# Machine-learning estimates for real and hypothetical materials (not calculations)

Compound & Symmetry & Theory & Refractive index at 589 nm (across c) \\
\hline
tetragonal Ag5AsO4Te & No. 129 & ML-r²SCAN shifted to the HSE06 gap & 2.88 \\
rhombohedral CdO6PbSb2 & No. 148 & ML-r²SCAN shifted to the HSE06 gap & 2.25 \\
Rb3CeLa3S8 & R-3m & ML-r²SCAN+rVV10 shifted to the HSE06 gap & 2.31 \\
tetragonal hafnium germanate & No. 141 & ML-r²SCAN+U shifted to the HSE06 gap & 1.93 \\